Rough figures, taken from calculations and perturbed at random

At the approximate HSE06 level, the nearest-neighbour configuration of C at a site normally held by O and Hf at a site normally held by Ga in β-Ga2O3 shows a complex binding energy for total charge -1 of 0.27 eV.

At the approximate r2SCAN level, Cr on the Ti site paired with a Ti vacancy in rock-salt TiC (remark: The search reached its limit of time before it had tried every likely hop, so a lower path is likelier than usual; The C atoms round a vacancy of Ti can bond to each other in many ways, of which a search meets only some) shows a migration enthalpy (in all three dimensions) of 6.65 eV.

According to approximate HSE06, a silicon atom occupying an aluminum site beside a C_N substitution in wurtzite AlN has a fixed-charge binding energy (q = 0) of 1.58 eV.

At the approximate HSE06 level, a complex of a Hf atom occupying an Al site and Zn on the Al site in α-Al2O3 (remark: Hf_Al–Zn_Al(-2) is lower with its parts further apart) shows a transition level for -1/-2 relative to the VBM of 8.05 eV.

At the approximate r2SCAN level, Ni interstitial in the +1 charge state in ZnSe in F-43m (zinc-blende, unpaired electrons: 1) (remark: The search reached its limit of time before it had tried every likely hop, so a lower path is likelier than usual) shows a migration energy (in all three dimensions) of 0.15 eV.

According to approximate HSE06, F in place of one O atom next to S substituting for O in baddeleyite-type HfO2 (remark: F_O–S_O(+7) is lower with its parts further apart; F_O–S_O(+7) may not be converged; F_O–S_O(+5) may not be converged; a level of F_O–S_O may be missing) has a +7/+5 transition level relative to the CBM (downward) of 5.06 eV.

According to approximate HSE06, substitutional silver on the zinc sublattice in zinc-blende ZnS in F-43m has a transition level for +1/0 relative to the VBM of -0.16 eV.

At the approximate r2SCAN level, interstitial C [0] in WSe2 in P63/mmc (bulk 2H) shows a diffusion barrier (within the (0 0 1) plane) of 1.46 eV.

According to approximate HSE06, F replacing an O atom paired with an Y atom occupying a Ti site in anatase TiO2 in I41/amd has a binding energy at E_F = mid-gap of 0.51 eV.

According to approximate HSE06, the N_O-V_O pair in crystalline InGaZnO4, with Ga and Zn ordered in rows has a transition level above valence band (+1/-1) of 2.73 eV.

According to approximate HSE06, the N_O-H_i complex in litharge-type SnO has a binding energy (positive if they attract) (Fermi level at mid-gap) of 0.91 eV.

At the approximate r2SCAN level, Au migration by the interstitial mechanism in BAs in F-43m (zinc-blende, charge -1) shows a kinetic barrier to long-range diffusion (within the (1 1 -1) plane) of 2.05 eV.

At the approximate HSE06 level, the first-neighbour pair formed by one Ca atom in place of a host Ga atom and Mg on the Ga sublattice in wurtzite GaN (remark: the host may rearrange around Ca_Ga–Mg_Ga(+1)) shows a ε(+1/0) − E_V of -0.09 eV.

According to approximate HSE06, one Br atom in place of a host Te atom directly beside a vacancy on the Cd sublattice in zinc-blende CdTe has an energy released by the reaction Br_Te(+1) + v_Cd(0) → Br_Te–v_Cd(+1) of 0.38 eV.

According to approximate HSE06, a nearest-neighbor pair of yttrium at a zirconium site and tantalum replacing a zirconium atom in monoclinic ZrO2 in P21/c has a transition level above valence band (0/-1) of 4.83 eV.

At the approximate r2SCAN level, substitutional Mg on the Sc sublattice diffusing with a Sc vacancy in charge state -4 in bixbyite Sc2O3 (remark: The guest and the vacancy have formal charges of one sign, so they may repel, and be kept together only by the definition) shows a hopping barrier for long-range diffusion (in all three dimensions) of 2.17 eV.

At the approximate HSE06 level, Ga on the Ge site next to S substituting for Ge in diamond-cubic Ge in Fd-3m shows a neutral-state association energy of 1.4 eV.

According to approximate HSE06, the nearest-neighbour configuration of N occupying one P site and substitutional O on the P site in zinc-blende GaP in F-43m has a transition level above valence band (0/-1) of 1.74 eV.

At the approximate HSE06 level, sulfur in place of one nitrogen atom in c-BN (remark: at or just beyond a band edge in HSE06) shows a transition level above valence band (+1/-1) of 5.67 eV.

At the approximate r2SCAN level, Cl hopping via vacancies in BeO in P63mc (wurtzite, on O's site, paired with a vacancy of O, charge +3) (remark: The guest and the vacancy have formal charges of one sign, so they may repel, and be kept together only by the definition) shows a kinetic barrier to long-range diffusion (within the (0 0 1) plane) of 2.53 eV.

At the approximate HSE06 level, B on the C site paired with O at a C site in diamond shows a ε(+1/0) referenced to the valence band edge of 1.33 eV.

At the approximate HSE06 level, a single Hf atom replacing Si and Mg at a site normally held by Si on neighbouring sites in beta-Si3N4 shows a binding energy (Fermi level at mid-gap) of 0.34 eV.

According to approximate HSE06, the 1NN complex of Ti at a site normally held by Hf with one Y atom in place of a host Zr atom in HfZrO4 in Pc (an ordered alloy) has a E(0/-1) − E_VBM of 0.51 eV.

At the approximate r2SCAN level, Te-site Cl with an adjacent Te vacancy carrying total charge +3 in zinc-blende ZnTe (remark: The guest and the vacancy have formal charges of one sign, so they may repel, and be kept together only by the definition; The lowest form's or the saddle's largest moves, in the smaller cell and then in HSE06, add up to over 0.8 Å, so HSE06's value is less sure) shows a rate-limiting migration barrier (in all three dimensions) of 1.43 eV.

According to approximate HSE06, the Hf-on-Si substitution and the Ge_Si substitutional defect on neighbouring sites in alpha-quartz SiO2 in P3221 has a binding energy (positive if they attract) (Fermi level at mid-gap) of -0.03 eV.

According to approximate HSE06, a complex of nitrogen replacing an oxygen atom and a vacancy on the oxygen site in C-type Y2O3 has a ε(+1/0) − E_V of 3.38 eV.

At the approximate HSE06 level, Be on In's site next to P on In's site in zinc-blende InP shows a CBM-referenced depth of ε(0/-1) of -0.13 eV.

At the approximate r2SCAN level, vacancy-assisted Ge on Si sites (with V_Si) [-1] in SiC in F-43m (3C, unpaired electrons: 3) (remark: If the spin changes on the way, to 1 unpaired electrons, the barrier in r2SCAN could be as low as 3.52 eV; If the spin changes on the way, to 1 unpaired electrons, the barrier in HSE06 could be as low as 3.47 eV) shows a kinetic barrier to long-range diffusion (in all three dimensions) of 3.08 eV.

At the approximate HSE06 level, Na on Ca's site next to O on F's site in fluorite CaF2 (remark: the host may rearrange around Na_Ca–O_F(0)) shows a charge transition level (0/-1) below the conduction band minimum of 6.23 eV.

At the approximate HSE06 level, O at a site normally held by S paired with a vacancy on the W sublattice at nearest-neighbour distance in 2H-WS2 in P63/mmc shows an energy of the -1/-2 transition above the valence band top of 0.43 eV.

According to approximate HSE06, a nearest-neighbor pair of a Mg atom occupying an In site and a Mg_In substitution in bixbyite In2O3 (remark: the host may rearrange around Mg_In–Mg_In(+1); the host may rearrange around Mg_In(+1)) has a binding energy of the complex formed via Mg_In(0) + Mg_In(+1) → Mg_In–Mg_In(+1) of 1.33 eV.

According to approximate HSE06, a complex of Te replacing a Sb atom and a vacancy on the Sb site in GaSb-I (remark: Te_Sb–v_Sb(0) can rearrange into a lower defect; the host may rearrange around Te_Sb–v_Sb(0); Te_Sb–v_Sb can rearrange into a lower defect; v_Sb can rearrange into a lower defect) has a E_B (neutral) of 0.99 eV.